Estimates, from a fitted model

compound | ML-estimated thermal conductivity [W/(m K)]
Al0.24In0.76As: 7.1
ErCu6S8: 3.22
Li2Er2Te5: 3.27
GaAlS3 (P-3): 2.15
Cr0.2AgSb0.8Se2: 0.378
ZnSnP1.05As0.95: 3.81
Eu2Cr2CoGeS8: 1.19
Tl3TaO4: 1.23
Nb0.63Ti0.37Se2: 2.73
Ta3HoS6: 3.82
Gd5VSn4O18: 2.33
GaMo2As5: 5.6
Sr3Mg5Ge4: 2.50
Al1.2Yb0.8Si2O7: 5.4
TbAgSe2 (R3m): 0.85
Li7ZrTaS8: 1.27